Ima2 Ba2In2O5(100) on R-3m RbLaO2(10-14), fit 2 was studied in ML-r2SCAN+rVV10 (remark: this method failed a lab check), where its work of interfacial separation equals 1.39 J m⁻².